Values estimated by a neural network for known or invented materials (not simulated directly):

When Mg1 Se1 Sn1 (F4̄3m) is calculated with ML-r2SCAN meta-GGA, the mean phonon frequency is 149 cm-1.
We ran ML-r2SCAN meta-GGA on K1 S2 Tl1 (P2₁/c) and found that its mean phonon frequency is 142 cm-1.
We ran ML-r2SCAN+rVV10 on Lu4 Pb1 S1 Se2 (Pm3̄m) and found that its mean phonon frequency is 128 cm-1.
When As2 Ni2 O8 Ra1 (R3̄) is calculated with ML-r2SCAN meta-GGA, the mean phonon frequency is 376 cm-1.